Source of all values: a machine-learned model estimating the named method's output, not calculations or measurements. Some random noise has been added.

Result for a pair of adjacent defects in monolayer MoS2 comprising a single W adatom and an extra Zn atom on the monolayer, estimated HSE06 level, pair binding strength (energy by which the neutral pair lies below its separate neutral constituents): about 1.5 eV.
The estimated HSE06 prediction for the pair binding energy of the nearest-neighbour pair of the C_O substitutional defect and a single Cl interstitial in cuprite Cu2O (remark: all defects neutral) is 0.7 eV.
Question: For a pair of adjacent defects in litharge-type SnO comprising substitutional Ti on the Sn site and a single Pt interstitial, what is the pair stabilization energy (energy saved by combining two neutral defects into a neutral complex) in estimated HSE06? Answer: about 1.8 eV.
For the pair binding strength (energy by which the neutral pair lies below its separate neutral constituents) for the 1NN complex of W occupying one B site with O occupying one As site in BAs, the estimated HSE06 value is 2.6 eV.
The estimated HSE06 result for the pair binding energy (energy of the isolated neutral defects minus that of the neutral pair) of the 1NN complex of the Ag_i defect with interstitial Mo in rutile GeO2 is about 0.6 eV.
The estimated HSE06 data give the complex binding energy (sum of the two neutral formation energies minus that of the neutral pair) for the Te-on-Se substitution and substitutional C on the Se site on neighbouring sites in monolayer MoSe2 as 0.60 eV.
Note on Be on the Si sublattice as a nearest neighbour of an empty Si lattice site in Si3N4 (P63/m): binding energy (energy released when two neutral defects form a neutral pair) with estimated HSE06 is about 2.0 eV.
Checked the estimated HSE06 defect-pair binding energy (all species neutral, positive for attraction) for one Mo atom in place of a host Y atom paired with the Mn_i defect at nearest-neighbour distance in bixbyite Y2O3 and got about 2.7 eV.
Method: estimated HSE06; property: binding energy (energy released when two neutral defects form a neutral pair); structure: the nearest-neighbour pair of an interstitial F atom and interstitial N in InP (F-43m); value: 1.2 eV.
Property: neutral-pair binding energy; system: an extra Mn atom between lattice sites adjacent to substitutional Re on the Hf site in monoclinic HfO2; estimated HSE06 value: 5.08 eV.
The estimated HSE06 result for the pair dissociation energy (energy needed to split the neutral pair into isolated neutral defects) of the nearest-neighbour configuration of the In_La substitutional defect and one Br atom in place of a host O atom in hexagonal La2O3 is 1.1 eV.
Within estimated HSE06, the neutral-pair binding energy for As on the S sublattice and the Cr-on-Mo substitution on neighbouring sites in monolayer MoS2 comes to 0.9 eV.
Estimated HSE06 | InP (F-43m) in which the In monovacancy has captured interstitial Nb | binding energy (drop in energy from two distant neutral defects to one neutral pair) | 4.4 eV
